Properties predicted by machine learning for real and hypothetical materials:

Task: estimate the ML-r2SCAN+rVV10 result for triclinic C12H23BrO6 (space group P1).
Answer: effective mass of a hole (m*_h) 13.2 m₀

Task: estimate the ML-r2SCAN result for cubic Zn3BeS4 (space group P-43m).
Answer: effective mass of a hole (m*_h) 0.81 m₀